Machine-learning estimates, not calculations

monoclinic ZrO2 (P21/c), Nb on Zr's site next to interstitial N / estimated HSE (remark: shallow levels aren't counted) / charge-state transition level (2+/0) referenced to the VBM 2.28 eV
α-Al2O3 (R-3c), Hf on Al's site next to Na on Al's site / ML-HSE / complex binding energy (neutral pair from neutral constituents, > 0 is attractive) 6.51 eV
monoclinic hafnium oxide, interstitial F atom neighboring C on the Hf site (F_i–C_Hf) / ML-HSE / complex binding energy (C_Hf^4- + F_i^- ⇌ (C_Hf–F_i)^5-, > 0 is attractive) -0.16 eV
zinc-blende GaAs (F-43m), interstitial C next to interstitial Ni / ML-estimated HSE / complex binding energy (neutral pair from neutral constituents, > 0 is attractive) 0.71 eV